Estimated by a model fitted to DFT

Within surrogate DFT-HSE06, the (In(Si) + Cl(Si)) complex in c-Si is found to have a binding energy (positive if they attract) (Cl_Si(+2) + In_Si(-1) → Cl_Si–In_Si(+1)) of 1.93 eV.

Within estimated DFT-HSE06, Cd on Al's site next to Ti on Al's site in α-Al2O3 [R-3c] is found to have a binding energy (positive if they attract) (Cd_Al(0) + Ti_Al(+1) → Cd_Al–Ti_Al(+1)) of 0.22 eV.